# Approximate values from a learned model for real and hypothetical materials (not calculations)

| Crystal | Theory | Mass density ρm [g/cm^3] |
|---|---|---|
| amorphous MgSiTaON (17.9 at.% Mg, 14 at.% Si, 7 at.% Ta, 56.2 at.% O and 4.9 at.% N) | an ML model of a learned potential | 3.99 |